Surrogate-model predictions

[surrogate HSE06] wurtzite AlN (space group P63mc), interstitial H next to interstitial Li: pair binding energy (energy cost of separating the pair) for H_i (q = +1) + Li_i (q = +1) → (H_i–Li_i) (q = +2) = -0.31 eV
[ML-estimated HSE06] cubic Sc2O3, complex formed by oxygen-site fluorine and oxygen-site nitrogen: pair binding energy (energy cost of separating the pair) for F_O (q = +1) + N_O (q = +2) → (F_O–N_O) (q = +3) = -0.41 eV
[surrogate HSE06] monoclinic HfO2 (space group P21/c), Mg on Hf's site next to Mo on Hf's site: pair binding energy (energy cost of separating the pair) for EF at the CBM = -0.58 eV
[surrogate HSE06] antiferrodistortive SrTiO3, complex formed by oxygen-site fluorine and strontium-site tungsten: pair binding energy (energy cost of separating the pair) for F_O (q = +1) + W_Sr (q = +3) → (F_O–W_Sr) (q = +4) = -0.03 eV
[ML-HSE06] cubic InP (space group F-43m), complex formed by indium-site niobium and a phosphorus vacancy (remark: shallow levels aren't counted): ε(-1/0) − Ev = 1.17 eV
[estimated HSE06] rutile SnO2 (space group P4_2/mnm), complex formed by tin-site niobium and an interstitial carbon atom (remark: shallow levels aren't counted): ε(+3/+5) − Ev = 1.38 eV
[estimated HSE06] MgO (space group Fm-3m), Mn on Mg's site next to Sn on Mg's site: pair binding energy (energy cost of separating the pair) for EF at the VBM = -1.86 eV
[ML-predicted r2SCAN] GeO2 (space group P4_2/mnm), migration of the antimony interstitial, rutile, +1 charge state: migration barrier = 1.03 eV